Calculated results with some random noise added

crystal	space group	system	functional	remark	result
HfZrO4	Pc	Sc on the Hf sublattice with the Sc-on-Hf substitution as its nearest neighbour, an ordered alloy	approximate HSE06	-	binding energy with the Fermi level at mid-gap -0.08 eV
baddeleyite-type HfO2	-	Sc at a Hf site beside Lu at a Hf site	approximate HSE06	the host may rearrange around Lu_Hf–Sc_Hf(+1); the host may rearrange around Sc_Hf(+1)	stabilization energy of the pair in Lu_Hf(0) + Sc_Hf(+1) → Lu_Hf–Sc_Hf(+1) 1.03 eV